Estimates, from a fitted model

Columns: ML-estimated energy gap [eV]; ML-estimated Debye temperature Θ_D [K]; ML-estimated high-frequency relative permittivity
InAl(LiTe2)2, 2.11 190 6.0
Ba$_3$Ge$_8$Mn$_5$O$_{24}$, 3.24 382 3.3
LiSb$_{0.8}$As$_{0.2}$Se$_2$, 0.89 201 11
Fe(SH)$_2$·H$_2$S, 2.77 294 4.1
K$_2$Na$_{0.05}$TaAg$_{0.95}$S$_4$, 2.78 164 4.1
CuO0.8Cl0.2, 1.63 281 5.6
CsHg$_4$Se$_{18}$Tb$_9$, 1.51 175 6.9
Na3PW3O13, 3.74 322 3.3
tetragonal GeSe$_{0.1}$Te$_{1.9}$ (space group #122), 0.41 162 12
tetragonal HgCu$_{1.8}$Ag$_{0.2}$SiTe$_4$ (space group #82), 0.83 191 12
Au$_6$ClPSe$_5$, 1.55 122 8
As$_3$EuK$_3$P$_6$Se$_{19}$, 1.89 161 6.2
IrO$_3$Y, 1.85 395 6.2
Li$_{0.85}$TiCu$_{0.15}$Se$_2$, 0.45 296 11
AgS$_7$Sm$_3$Sn, 2.25 263 6.6
BiClS$_2$Sr, 1.35 209 7.7